A fitted model's guesses (not calculations)

With ML-r2SCAN+rVV10, we obtain for ZnBe2Te3 [Cmc21] an electron band mass of 0.43 mₑ. With ML-DFT (r2SCAN), we obtain for Na6V6GeMo2Se18 [#2] an electron band mass of 4.8 mₑ. With ML-r2SCAN+rVV10, we obtain for C14H11N3S [C2] an electron band mass of 5.5 mₑ. With ML-DFT (r2SCAN), we obtain for ZrSrN2 [#166] an electron band mass of 0.29 mₑ. Calculations on Ba2ZnSbP [Cmc21] with ML-r2SCAN+rVV10 yield an electron band mass of 0.52 mₑ. With ML-r2SCAN+rVV10, we obtain for Sc2Te2Se [C2/m] an electron band mass of 0.55 mₑ. Calculations on NpFr2I5Br [#107] with ML-r2SCAN+rVV10 yield an electron band mass of 10.5 mₑ. With ML-DFT (r2SCAN), we obtain for TlLaO2 [R-3m] an electron band mass of 0.56 mₑ. With ML-r2SCAN+rVV10, we obtain for IF [#205] an electron band mass of 1.31 mₑ. With ML-r2SCAN+rVV10, we obtain for RuCsH2Cl8 [#8] an electron band mass of 9.8 mₑ. Calculations on Ba3Cr2SbO9 [Ama2] with ML-r2SCAN+U yield an electron band mass of 10.0 mₑ. With ML-r2SCAN+U, we obtain for MgMnIrO6 [P-31c] an electron band mass of 3.4 mₑ. Calculations on Ba3Hf2TiS9 [P-1] with ML-r2SCAN+rVV10 yield an electron band mass of 0.45 mₑ. Calculations on BaKCl6 [#109] with ML-r2SCAN+rVV10 yield an electron band mass of 11.1 mₑ. With ML-DFT (r2SCAN), we obtain for BiB15Se16 [#8] an electron band mass of 0.54 mₑ. Calculations on YCaLiS3 [#12] with ML-DFT (r2SCAN) yield an electron band mass of 0.44 mₑ. Calculations on C16H19ClO2Te [#12] with ML-r2SCAN+rVV10 yield an electron band mass of 4.6 mₑ. Calculations on Mg3BeON2 [P4/mmm] with ML-DFT (r2SCAN) yield an electron band mass of 0.33 mₑ. Calculations on C10H6Cu2Mn4 [#15] with ML-r2SCAN+rVV10 yield an electron band mass of 2.30 mₑ. Calculations on ZnCuP4O12 [#15] with ML-DFT (r2SCAN) yield an electron band mass of 29 mₑ. With ML-r2SCAN+U+rVV10, we obtain for PuScO3 [#62] an electron band mass of 9.1 mₑ. Calculations on FrTl4Cl5 [Immm] with ML-r2SCAN+rVV10 yield an electron band mass of 0.54 mₑ. With ML-DFT (r2SCAN), we obtain for C15H9NO2 [#2] an electron band mass of 5.8 mₑ. With ML-r2SCAN+U, we obtain for CoAg2CaF6 [#14] an electron band mass of 0.53 mₑ. With ML-DFT (r2SCAN), we obtain for RbCs4As2O2F11 [#107] an electron band mass of 0.79 mₑ. With ML-r2SCAN+U, we obtain for TbCrGeO5 [Pbam] an electron band mass of 1.16 mₑ. With ML-r2SCAN+rVV10, we obtain for HfCs2Te3 [#2] an electron band mass of 2.02 mₑ. With ML-r2SCAN+rVV10, we obtain for WMo2Rb6Se12 [#6] an electron band mass of 1.91 mₑ. Calculations on RbScTeS [R-3m] with ML-DFT (r2SCAN) yield an electron band mass of 0.76 mₑ. With ML-DFT (r2SCAN), we obtain for RbScMo2O8 [P-3m1] an electron band mass of 1.53 mₑ. With ML-r2SCAN+U+rVV10, we obtain for NaIn2UBr6 [R3] an electron band mass of 2.34 mₑ. Calculations on C6H7BrN2O3Pb [#14] with ML-r2SCAN+rVV10 yield an electron band mass of 4.4 mₑ.